rhombohedral Ti2SnC (R3m); ML-r2SCAN; bulk modulus B0 143 GPa